Machine-learning estimates, not calculations

compound & functional & remark & result \\
\hline
P63/mmc Re(0001) on R-3m As(0001) & surrogate r2SCAN+rVV10 & - & interface separation energy 2.03 J m-2 \\
RbH (100)/hexagonal MoTe$_2$ (0001) stack & surrogate r2SCAN+rVV10 & - & interface separation energy 0.3 J m-2 \\
Sm (0001)/Mg$_2$PN$_3$ (100) stack & surrogate r2SCAN+rVV10 & this method failed a lab check: work of separation & interface separation energy 1.52 J m-2 \\
GaP (100)/LiOH (001) stack & surrogate r2SCAN+rVV10 & - & interface separation energy 0.36 J m-2 \\
Fm-3m LuS(100) on F-43m BN(110) & surrogate r2SCAN+rVV10 & this method failed a lab check: work of separation & interface separation energy 1.62 J m-2 \\
Fd-3m CoAl2O4(100) on I-42m Ag2ZnSnS4(001) & surrogate r2SCAN+rVV10 & - & interface separation energy 1.27 J m-2 \\
Os (0001)/KCl (001) (rock salt type) interface & surrogate r2SCAN+rVV10 & this method failed a lab check: a work of adhesion's change between two substrates & work of interfacial separation per unit area 0.43 J m-2 \\
YPt$_3$ (111)/Au (111) stack & surrogate r2SCAN+rVV10 & - & interface separation energy 3 J m-2 \\
C2/m As2Te3(100) on P4/nmm BaHfN2(001) & surrogate r2SCAN+rVV10 & - & interface separation energy 0.52 J m-2 \\
P6/mmm AlB2(10-11) on Cmcm YSi(010) & surrogate r2SCAN+rVV10 & - & interface separation energy 2.11 J m-2 \\
Rh (111)/ZrGe (010) stack & surrogate r2SCAN+rVV10 & - & interface separation energy 4.18 J m-2 \\
Au (111)/NbRuSb (110) stack & surrogate r2SCAN+rVV10 & this method failed a lab check: work of separation & interface separation energy 2.45 J m-2 \\
NiSi$_3$P$_4$ (100)/Zr$_3$GeO$_8$ (001) stack & surrogate r2SCAN+rVV10 & - & interface separation energy 0.98 J m-2 \\
Zr (0001)/Nb$_3$Ge (110) stack & surrogate r2SCAN+rVV10 & - & interface separation energy 3.88 J m-2 \\
Sn (100)/ZrSi (111) (FeB type) interface & surrogate r2SCAN+rVV10 & this method has passed no lab check, and failed one on pairs that react & work of interfacial separation per unit area 1.64 J m-2 \\
NbAs (101)/CoB (001) stack & surrogate r2SCAN+rVV10 & - & interface separation energy 3.37 J m-2 \\
Au (111)/ZnWO$_4$ (010) (wolframite type) interface & surrogate r2SCAN+rVV10 & this method failed a lab check: a work of adhesion's change between two substrates & work of interfacial separation per unit area 0.54 J m-2 \\
CrSb (10$\bar{1}$0)/WC (10$\bar{1}$0) stack & surrogate r2SCAN+rVV10 & - & interface separation energy 2.44 J m-2 \\
AlInP$_2$ (100) [zincblende (110)]/LaCuOS (102) stack & surrogate r2SCAN+rVV10 & - & interface separation energy 1.1 J m-2 \\
HfSe$_3$ (001)/hexagonal BN (0001) stack & surrogate r2SCAN+rVV10 & - & interface separation energy 0.29 J m-2 \\
Cu$_2$SnTe$_3$ (101)/NbB (111) stack & surrogate r2SCAN+rVV10 & - & interface separation energy 2.32 J m-2 \\
P42/nmc HgI2(001) on R-3m RbLaS2(10-14) & surrogate r2SCAN+rVV10 & - & interface separation energy 0.34 J m-2 \\
TiSi$_2$ (010) [Cmcm]/WB (001) stack & surrogate r2SCAN+rVV10 & - & interface separation energy 4.16 J m-2 \\
HgCdTe$_2$ (100) [zincblende (110)]/NdScO$_3$ (001) stack & surrogate r2SCAN+rVV10 & - & interface separation energy 0.66 J m-2 \\